Note: every value here is a machine-learned estimate of the named method's result; none was calculated or measured. Some random noise has been added.

For a system consisting of the TaPd3/Ge(111) heterointerface hosting the gallium-on-Ge substitution (remark: an idealized interface), the ML-predicted r2SCAN bulk-to-interface transfer energy (dopant energy at the best interface site minus that in the semiconductor) is -0.9 eV.
The binding energy (positive if they attract) (between neutral defects) for a Pd–N defect pair (Pd_In–N_P) in ZB indium phosphide, according to ML-predicted HSE06, is 0.0 eV.
We report the ML-predicted HSE06 binding energy (positive if they attract) (between neutral defects) for a defect pair of substitutional tantalum and a tungsten interstitial defect in diamond cubic Si as about 1.1 eV.
We consider the Fe_i defect at the PtGe/Si(001) interface (remark: an idealized interface), for which the ML-predicted r2SCAN dopant segregation energy (best interface site relative to the semiconductor interior, negative if the interface is preferred) is -1.28 eV.
For the segregation energy (minimum dopant energy over interface sites minus its energy within the semiconductor) of Yb on Si(110) with aluminum on the Si sublattice at the interface (remark: an idealized interface), ML-predicted r2SCAN yields -1.2 eV.
For a substitutional boron atom where NbNi3 meets Si(001) (remark: an idealized interface), ML-predicted r2SCAN gives the minimum segregation energy (interface minus semiconductor interior, at the most favourable site) as -0.9 eV.
In ML-predicted HSE06, the Eb (neutral pair from neutral constituents, > 0 is attractive) associated with a Sc–Au defect pair (Sc(Si)–Au(Ge)) in zinc-blende Si₀.₅Ge₀.₅ (F4̄3m, ordered alloy structure) is 1.55 eV.
Going by ML-predicted r2SCAN, the best-site segregation energy for ScTaO4 on Si(001) with the indium-on-Si substitution at the interface (remark: an idealized interface; a learned potential made the glass) should be 0.0 eV.
In this work, the solute segregation energy (energy with the dopant at its preferred interface site less that with it in the semiconductor) for a single copper interstitial at the interface between MoNi3 and Ge(111) (remark: an idealized interface) at the ML-predicted r2SCAN level is about -1.6 eV.
For the E_bind (energy released on pairing) for neutral pair from neutral constituents of Cu_i-Ge_Mg in MgO, ML-predicted HSE06 yields 1.8 eV.
